Rough figures, taken from calculations and perturbed at random

At the approximate HSE06 level, the Y–Zr complex (Y_Hf–Zr_Hf) in o-HfO2 [Pca2_1, no. 29] shows a pair binding energy for E_F = E_v + E_g/2 (positive if bound) of 0.04 eV.